Surrogate-model predictions

Within ML-predicted r2SCAN+rVV10, rhombohedral NaLuS₂(0001) on top of rhombohedral RbHoO₂(101̄4) is found to have an ideal work of separation (W_sep) of 0.72 J/m². Within ML-predicted r2SCAN+rVV10, a Co(0001) coating on N-terminated tungsten carbide-structured TaN(0001) (remark: this method has passed no lab check, and failed one on pairs that react) is found to have a separation work of 3.7 J/m².